Machine-learning estimates for real and hypothetical materials (not first-principles results)

Within ML-r²SCAN+rVV10 with HSE06 band edges, tetragonal ThOS(001) covered by loellingite FeAs$_2$(101) is found to have a valence offset (film less substrate) of 1.34 eV.
Within ML-r²SCAN+rVV10 with HSE06 band edges, P42/mbc SeO2(100) on F-43m BN(110) is found to have a valence offset (film less substrate) of -1.73 eV.